A machine-learned model estimated all of the following values to approximate the stated functional; they are not calculations or measurements. Some random noise has been added.

In this work, the segregation energy (final minus initial energy as the dopant leaves the semiconductor interior for the best interface site) for substitutional Sn on the Si site in the interfacial region of Zr$_{5}$Ge$_{3}$ (Mn5Si3 type)/Si(111) (remark: an idealized interface) at the estimated DFT (r2SCAN) level is 0.05 eV.
In the estimated DFT (r2SCAN) description of the B_Si substitutional defect at an interface site in the Pt$_{2}$Si (ThH2 type)/Si(111) stack (remark: an idealized interface), the segregation energy (best interface site versus semiconductor bulk, negative values favour pile-up) is 0.8 eV.
Next is an interface between Cr$_{3}$Si and Si(110) containing Ga occupying one Si site (remark: an idealized interface), where estimated DFT (r2SCAN) puts the segregation energy (best interface site versus semiconductor bulk, negative values favour pile-up) at about -0.8 eV.
For reference, the estimated DFT (r2SCAN) dopant segregation energy (best interface site relative to the semiconductor interior, negative if the interface is preferred) for an interstitial Na atom placed at the Na (bcc)-on-Ge(110) interface (remark: an idealized interface) is -0.8 eV.
Here the best-site segregation energy for one N atom in an interstitial position placed at the ZrMo$_{2}$-on-SiGe(001) interface (remark: an idealized interface) is given by estimated DFT (r2SCAN) as -2.8 eV.
The estimated DFT (r2SCAN) functional places the dopant segregation energy (best interface site relative to the semiconductor interior, negative if the interface is preferred) for a single O interstitial at the plane of contact between TaRu and SiGe(001) (remark: an idealized interface) at -1.7 eV.
Here the segregation energy (negative when the best interface site is more stable than a site inside the semiconductor) for one Ti atom in an interstitial position in the interfacial region of Ti$_{2}$In$_{5}$/Si(111) (remark: an idealized interface) is given by estimated DFT (r2SCAN) as -0.49 eV.
The estimated DFT (r2SCAN) dopant segregation energy (positive if the dopant prefers the semiconductor interior to every interface site) for an extra Ta atom between lattice sites at an interface site in the ScPd$_{2}$Ga (relaxed from COD 1523491)/Si(001) stack (remark: an idealized interface) is -1.3 eV.
The estimated DFT (r2SCAN) number for the best-site segregation energy (interface minus semiconductor interior) of C substituting for Si at the buried interface of YSn$_{3}$ (relaxed from COD 4343790)-covered SiGe(001) (remark: an idealized interface) is about -0.7 eV.
The entry for substitutional S placed at the WGe$_{2}$ (MoSi2 type)-on-Si(001) interface (remark: an idealized interface) records the estimated DFT (r2SCAN) interfacial segregation energy as -2.35 eV.
In the estimated DFT (r2SCAN) description of one Na atom in an interstitial position at the junction of a-SnO$_{2}$ and Si(001) (remark: an idealized interface; a learned potential made the glass), the segregation energy (energy change on moving the dopant from inside the semiconductor to its most stable interface site) is -3.8 eV.
